Neural-network predictions for known or invented materials (not calculations):

[ML-r2SCAN+rVV10 with HSE06 band edges] monolayer ZrSe2 on Ni(111) (remark: this method failed a lab check): Schottky barrier to the conduction band = 0.30 eV
[ML-r2SCAN+rVV10 with HSE06 band edges] PdBi₂–ML MoSSe (Se side down) interface (remark: this method failed a lab check): Schottky barrier to the conduction band = 0.51 eV
[ML-r2SCAN+rVV10 with HSE06 band edges] monolayer MoTe2 on Ta2Se (remark: this method failed a lab check): Schottky barrier to the conduction band = 0.30 eV
[ML-r2SCAN+rVV10 with HSE06 band edges] monolayer PbI2 on Ir(111) (remark: this method failed a lab check): Schottky barrier to the conduction band = 0.38 eV